These calculated values have been blurred a little, so none is exact.

According to approximate HSE06 + spin-orbit coupling, the shift of the electron barrier for Sn for Ge in plane 1 (site 4, with 2 Ti and 2 Si as neighbours) at a contact of amorphous Ti0.50(Si,Ge)0.50 on Si0.5Ge0.5, wide sample 5 equals about -0.03 eV.
What does approximate HSE06 hybrid DFT give for the metastable transition level above valence band (+7/+6) of the complex formed by a N dopant on an O site and a C dopant on an O site in monoclinic ZrO₂ (remark: C_O–N_O(+7) may not be converged; a level of C_O–N_O may be missing)? about 1.1 eV.
System: diffusion of O-site Cl via O vacancies in rutile SnO₂ (q=+3); functional: approximate HSE06 hybrid DFT; top of the highest hop in which the guest moves: about 1.31 eV.
The hole barrier from the lower sheet into the upper that approximate r2SCAN+rVV10 with HSE06 band edges assigns to PtSTe on PtSe2 (remark: this method failed a lab check: barrier for holes) is about -0.70 eV.
The segregation energy per defect that approximate r2SCAN (VASP, on a learned potential's structure, cutoff ev: 450, mesh ang: 32, semicore: True) assigns to a Σ11(113) grain boundary in Rh with P in hole 1 is about -0.58 eV.
The binding energy (positive if they attract) (between neutral defects) that approximate HSE06 hybrid DFT assigns to the complex formed by a Mg dopant on an In site and a Ge dopant on an In site in bixbyite In₂O₃ is 2.29 eV.
